Surrogate-model predictions

4H-SiC, complex formed by gallium on the silicon site and vanadium on the carbon site; surrogate HSE06 hybrid DFT (remark: shallow levels aren't counted); E(+1/0) - E_VBM: 0.95 eV
monoclinic HfO2, first-neighbour pair formed by Be occupying one Hf site and one W atom in place of a host Hf atom; estimated HSE06 (remark: shallow levels aren't counted); +2/0 ionization level above the VBM: 0.95 eV